Approximate values from a learned model for known or invented materials.

Calculations on Cs2F5KOV (space group I4mm) with ML-r²SCAN+U yield a m_e* of 16.9 m0.
Calculations on AgAlGeS4 (space group I-4) with ML-r2SCAN yield a m_e* of 0.74 m0.
Calculations on Cl3O2Re (space group Pnnm) with ML-r2SCAN yield a m_e* of 10.0 m0.
With ML-r²SCAN+U, we obtain for Fe13Mn17O40 (space group P-1) a m_e* of 4.4 m0.
Calculations on GaMg2ScTe5 (space group Cmc2_1) with ML-r²SCAN+rVV10 yield a m_e* of 0.41 m0.
With ML-r2SCAN, we obtain for MoNa4O5 (space group P-1) a m_e* of 9.6 m0.
With ML-r²SCAN+rVV10, we obtain for KNa7Pb4S12 (space group Pmc2_1) a m_e* of 0.41 m0.
With ML-r²SCAN+U, we obtain for Cu2MgO12Ta2Ti2 (space group Pnnn) a m_e* of 3.0 m0.
Calculations on CrNiH20C20S8N8 (space group P-1) with ML-r²SCAN+rVV10 yield a m_e* of 7.2 m0.
With ML-r2SCAN, we obtain for F5KMn2 (space group I4_1/a) a m_e* of 0.56 m0.
With ML-r²SCAN+rVV10, we obtain for Cl6InLiTh (space group P-31c) a m_e* of 11.7 m0.
With ML-r²SCAN+rVV10, we obtain for Mg2OSe (space group Cmc2_1) a m_e* of 0.258 m0.
With ML-r²SCAN+U, we obtain for Cs4Rb2Sr3Cu3Cl18 (space group I4/m) a m_e* of 13.1 m0.
Calculations on F6NaRbTi (space group P312) with ML-r2SCAN yield a m_e* of 47 m0.
With ML-r2SCAN, we obtain for O8RbSbV2 (space group P-3) a m_e* of 2.9 m0.
With ML-r²SCAN+rVV10, we obtain for Ba2S4Sn (space group P2_1/m) a m_e* of 0.62 m0.
Calculations on Ca2P3SbSi2 (space group C2) with ML-r²SCAN+rVV10 yield a m_e* of 0.43 m0.
Calculations on La16O21S3 (space group I4_122) with ML-r2SCAN yield a m_e* of 1.01 m0.
With ML-r²SCAN+rVV10, we obtain for F6LiP (space group C2/m) a m_e* of 0.78 m0.
Calculations on CeK3N6U2 (space group C2/m) with ML-r2SCAN yield a m_e* of 12.6 m0.
With ML-r²SCAN+rVV10, we obtain for K5SnBi3 (space group P21/c) a m_e* of 0.162 m0.
With ML-r²SCAN+rVV10, we obtain for TiSb3C8N8H20F24 (space group P1) a m_e* of 13.3 m0.
With ML-r²SCAN+rVV10, we obtain for K2HgPt(CN)6·2H2O (space group P2_1/c) a m_e* of 0.81 m0.
With ML-r²SCAN+rVV10, we obtain for C14H10ScCl3 (space group Cc) a m_e* of 7.8 m0.
Calculations on C3H9Cl2MoBrO2 (space group P2_1/c) with ML-r²SCAN+rVV10 yield a m_e* of 16.6 m0.
Calculations on MnSi20NiTeH28S6 (space group P-1) with ML-r²SCAN+rVV10 yield a m_e* of 4.2 m0.
With ML-r2SCAN, we obtain for SrCuSnO4·H2O (space group P2_1/c) a m_e* of 13.5 m0.
With ML-r²SCAN+rVV10, we obtain for Al3LaO12Sn2Sr2 (space group I4_1/acd) a m_e* of 0.44 m0.
Calculations on MnNiO6Rh2 (space group P3m1) with ML-r²SCAN+U yield a m_e* of 3.5 m0.
Calculations on AlKS3 (space group Cc) with ML-r²SCAN+rVV10 yield a m_e* of 2.18 m0.
With ML-r²SCAN+U, we obtain for Ca2CoO4 (space group P21/c) a m_e* of 31 m0.
With ML-r²SCAN+rVV10, we obtain for CsHf6S32Sc13 (space group P2/m) a m_e* of 1.08 m0.